Properties predicted by machine learning for possibly hypothetical materials (not calculations)

We ran ML-r2SCAN+rVV10 on Fr4CoH2O5 (C2/m) and found that its electron effective mass is 5.4 electron masses. When AuAgRaGeS₄ (P2₁, no. 4) is calculated with ML-r2SCAN meta-GGA, the electron effective mass is 0.43 electron masses. We ran ML-r2SCAN+rVV10 on O₁₄Cl₁₀HgN₆S₂ (C2/c, no. 15) and found that its electron effective mass is 11.9 electron masses. We ran ML-r2SCAN+rVV10 on Gd4H12N6O3 (P-1) and found that its electron effective mass is 1.14 electron masses. We ran ML-r2SCAN meta-GGA on NbTiBiO₆ (P-31c, no. 163) and found that its electron effective mass is 1.14 electron masses. We ran ML-r2SCAN+rVV10 on FrNaHgSe2 (I-4m2) and found that its electron effective mass is 0.154 electron masses. When Ca3PbS4 (Pmmm) is calculated with ML-r2SCAN+rVV10, the electron effective mass is 0.32 electron masses. We ran ML-r2SCAN+rVV10 on Sr5MoSe6 (C2/m) and found that its electron effective mass is 2.63 electron masses. We ran ML-r2SCAN+rVV10 on NaTlBaCl6 (P312) and found that its electron effective mass is 1.07 electron masses. We ran ML-r2SCAN+rVV10 on MgK₃Rb₃Br₈ (R-3m, no. 166) and found that its electron effective mass is 0.42 electron masses. We ran ML-r2SCAN meta-GGA on In₃BC₃ (P6₃cm, no. 185) and found that its electron effective mass is 0.231 electron masses. When CuAuLa₂S₅ (C2/c, no. 15) is calculated with ML-r2SCAN+rVV10, the electron effective mass is 0.92 electron masses. We ran ML-r2SCAN meta-GGA on Zn2Si3CN4 (F222) and found that its electron effective mass is 0.42 electron masses. When CuLaCaO₃ (P1, no. 1) is calculated with ML-r2SCAN meta-GGA, the electron effective mass is 1.19 electron masses. We ran ML-r2SCAN+rVV10 on C₁₄H₁₀ClP (P2₁, no. 4) and found that its electron effective mass is 5.1 electron masses. We ran ML-r2SCAN meta-GGA on Zn3Se2Cl2 (P-4m2) and found that its electron effective mass is 0.253 electron masses. We ran ML-r2SCAN+rVV10 on SnSrSe₂ (P6₃mc, no. 186) and found that its electron effective mass is 0.276 electron masses. We ran ML-r2SCAN+U on NiMn4O5 (I4/m) and found that its electron effective mass is 0.41 electron masses. We ran ML-r2SCAN meta-GGA on CuCoScSe3 (P21/m) and found that its electron effective mass is 2.9 electron masses. When NbWP₂O₈ (P-3, no. 147) is calculated with ML-r2SCAN meta-GGA, the electron effective mass is 6.8 electron masses. We ran ML-r2SCAN meta-GGA on Ba3SnO4 (C2/m) and found that its electron effective mass is 0.77 electron masses. When PuCa₂O₅ (C2/c, no. 15) is calculated with ML-r2SCAN meta-GGA, the electron effective mass is 11.8 electron masses. We ran ML-r2SCAN+rVV10 on Na2LiCuF6 (P21/c) and found that its electron effective mass is 16.5 electron masses. When Sn3W4S11 (P3) is calculated with ML-r2SCAN meta-GGA, the electron effective mass is 0.98 electron masses.